Within ML-r2SCAN+rVV10, the (101) surface of Hf5Zr3 in Pmm2 is found to have an E$_{surf}$ of 2.1 J/m². Within ML-r2SCAN+rVV10, C6H12Cl4N2O2Sn in P-1 is found to have a conduction-band effective mass of 3 m_0. Within ML-HSE06, on the structure from r2SCAN+U, Ba2Ni(OH)6 in Pna21 is found to have a high-frequency dielectric constant of 2.9. HfPSe in C2/m was studied in ML-DFT-HSE06, where its enthalpy of formation equals -1.2 eV per atom. Within ML-DFT-r2SCAN, La$_{2}$Rh$_{2}$SnSi$_{3}$ in Amm2 is found to have an incompressibility of 107 GPa. Within ML-DFT-r2SCAN, the (10-10) surface plane of RbV$_{3}$Se$_{3}$ in P6$_{3}$/m is found to have a workfunction of 2.7 eV. Within ML-r2SCAN+U+rVV10, CsNiMoO4 in C2/m is found to have a shear modulus G of 15 GPa. Within ML-DFT-HSE06, interstitial H in YPdBi in F-43m (remark: further charges may be stable) is found to have a transition level ε(0/-) measured from the VBM of 0.0 eV.